# Approximate values from a learned model for possibly hypothetical materials (not first-principles results)

Tl2SnTe5 (I4/mcm) by ML-r2SCAN+rVV10 => Poisson ratio 0.272
Dy₃Nb₈Ge₂Sb₅ (Pmmm) by ML-r2SCAN => Poisson ratio 0.277
MnGa₂Ge (P4₂/mnm) by ML-r2SCAN => largest spin moment within a sphere 2.02 μB
LiLuO2 (R-3m) by ML-r2SCAN => mean sound speed 2.86 km/s
H4C8Br3Cl3 (P-1) by ML-r2SCAN+rVV10 => hole density of states mass 5.2 m_e
Cu₃Au(111) on an Al-ended LiAlO₂(101) substrate by ML-r2SCAN+rVV10 (remark: this method failed a lab check) => work of adhesion (at most twice the metal's surface energy) 1.16 J/m²
Na₂HfF₆ (sodium hexafluorohafnate) (P321) by ML-r2SCAN => estimated gap slope with log volume -2.06 eV
In(101) grown on V₂GaC(10-10), lattice match 3 by ML-r2SCAN+rVV10 => contact potential -0.37 eV